Output of a DFT surrogate for known or invented materials.

## glassy Ge32Se45Si11Te12
an ML model of a learned potential results
mass density ρ_m: 4.32 g/cm³

## SrIn4Se7 [Pc, No. 7], temperature: 300
ML-r²SCAN results
r2SCAN-BTE orientationally averaged lattice thermal conductivity at room temperature in the isotopically pure limit: 0.36 W m-1 K-1

## Sr3CaYb4Cl16 [P21, No. 4]
ML-r2SCAN+rVV10 results
predicted band-gap energy: 1.01 eV

## Al0.1875Ga0.8125P0.5625Sb0.4375–InAs heterointerface grown on AlP0.25Sb0.75(001)
ML-HSE06 + SOC results
remark: this method failed a lab check
band offset CBM(second layer) − CBM(first layer): -0.79 eV

## ZnGa2O [P2/m, No. 10]
ML-r²SCAN results
formation energy: -0.82 eV/atom

## GaFeAg2F8 [P21/c, No. 14]
ML-r2SCAN+rVV10 results
formation energy: -2.22 eV/atom

## La2ZnPtO6 [P21/c, No. 14], nitrogen dopant on an oxygen site
ML-DD-RSH-CAM results
remark: further charges may be stable
acceptor ionization energy (-1/0): 2.27 eV

## CeMg12Al30Co34 [R-3m, No. 166]
ML-r²SCAN results
formation energy: -0.30 eV/atom

## AgMg(110)/NaCl(110)
ML-r2SCAN+rVV10 results
remark: this method failed a lab check
ideal work of separation (W_sep): 0.44 J/m2

## glassy SiAlTaOxNy (Si:Al:Ta = 52:32:16, O:N = 94:6)
ML-r²SCAN results
remark: a learned potential made the glass
predicted band gap including tail states: 3.36 eV

## SiSnGeTe3S3 [P6322, No. 182]
ML-r2SCAN+rVV10 results
r2SCAN-BTE orientationally averaged lattice thermal conductivity at room temperature in the isotopically pure limit: 1.23 W m-1 K-1

## Hf3SnO8 [I-42m, No. 121]
ML-r²SCAN results
static k value: 56.5